Compound, Method, Remark, Work per unit area to separate the interface into two free surfaces [J/m2]
"rutile RuO₂(110)/hexagonal Ho(0001), lattice match 4", ML-r²SCAN+rVV10, this method failed a lab check, 6.06